Rough figures, taken from calculations and perturbed at random.

The approximate r²SCAN (VASP, relaxed, force limit: 0.01) data give the segregation energy E_seg from the bulk for Sn_Ge at the a-Ti0.50(Si,Ge)0.50/Si0.5Ge0.5 contact (plane 2, site 5, 3 Ge + 1 Si neighbours, wide sample 9) as about -0.68 eV.
Question: For a Zn–La defect pair (ZnAl–LaAl) in alpha-aluminum oxide (R-3c, no. 167), what is the binding energy of the complex for La_Al^× + Zn_Al′ -> (La_Al-Zn_Al)′ (energy released on pairing) in approximate HSE06? Answer: about 0.0 eV.
Within the approximate r²SCAN approximation, the metastable (-2/-1) level relative to the valence band maximum for N on O's site next to interstitial H in θ-Al2O3 (C2/m) takes the value about 3.88 eV.
At the approximate r²SCAN level, the binding energy between a solute atom and a vacancy (positive if favourable) for vacancy-assisted diffusion of substitutional Ta on Ru sites in hexagonal Ru (ruthenium metal) (P63/mmc, no. 194, hcp) is about 0.16 eV.
With exchange and correlation described by approximate HSE06, the (+1/+2) level relative to the valence band maximum for a substitutional Li impurity at the Al site (LiAl) in alpha-aluminum oxide (remark: the host may rearrange around Li_Al(+2); the host may rearrange around Li_Al(+1)) is about -0.2 eV.
Our approximate r²SCAN estimate of the change in the band-edge discontinuities (Ge side minus Si side) for Pb incorporated on Ge or Si sites at the boundary between the Ge layer and the underlying Si(110) (1.59 × 10¹⁴ atoms per square centimeter) is 0.0 eV.
Applied to the Mo(Zr) alloy at 500 K, approximate r²SCAN gives the strongest segregation energy as -1.10 eV.
Within approximate r²SCAN+rVV10 with HSE06 band edges, the valence-band edge of the bottom layer above that of the top layer for a BiOCl/Bi2Te3 van der Waals heterostructure (remark: this method failed a lab check: barrier for holes) comes to 2.83 eV.
Estimated ΔEm for 3D migration for Mo migration by the interstitial mechanism in GaP (F-43m, zinc-blende, charge 0) (remark: If the spin changes on the way, to 4 unpaired electrons, the barrier in r2SCAN could be as low as 1.72 eV; If the spin changes on the way, to 4 unpaired electrons, the barrier in HSE06 could be as low as 1.74 eV; If the spin changes on the way, to 2 unpaired electrons, the barrier in r2SCAN in the smaller cell could be as low as 2.10 eV) (approximate HSE06): about 2.62 eV.
[approximate HSE06] The binding energy of the complex for neutral defects (energy released on pairing) for a N–Al defect pair (NO–AlGe) in argutite (germania) is 0.49 eV.
Evaluating the mean segregation energy ΔE_seg per point defect for a Σ11(113) boundary in Cu with one C interstitial (site 1) per 2-fold supercell with approximate r²SCAN (VASP, on a learned potential's structure, mesh ang: 32) gives about -0.6 eV.
Turning to a N–Ga defect pair (NO–GaAl) in sapphire (aluminum oxide), the approximate HSE06 (+2/+3) level relative to the valence band maximum amounts to 1.11 eV.
Modelling interstitial B (B_i) diffusion in cubic ZnTe (zinc telluride) (F-43m, no. 216, zinc-blende, 1+ charge state) with approximate r²SCAN, one finds that the ΔEm for 3D migration is about 0.28 eV.
Evaluating the conduction-band edge of the insulator above that of the semiconductor for amorphous Ta0.6Sm0.4O2.1 deposited on GaN (remark: a learned potential made the glass; this method failed a lab check: barrier for electrons; 4f levels left out) with approximate r²SCAN with hybrid band edges gives 1.80 eV.
Density functional theory with approximate HSE06 puts the (0/+2) level relative to the valence band maximum for a P–F defect pair (PSi–FO) in tetragonal HfSiO4 (hafnium orthosilicate) (I41/amd, no. 141) at 3.79 eV.
The approximate HSE06 + spin-orbit coupling prediction for the conduction-band edge of the second layer above that of the first layer of the interface of In0.3125Ga0.6875As0.1875Sb0.8125 with Al0.125Ga0.875As0.125Sb0.875 grown on GaSb(001) is 0.3 eV.
In this work, the migration energy for two-dimensional diffusion in the (0 0 1) plane for vacancy-assisted diffusion of substitutional N on O sites in rhombohedral LiTaO3 (lithium tantalate) (R3c, no. 161, rhombohedral, 1+ charge state) at the approximate r²SCAN level is 1.8 eV.
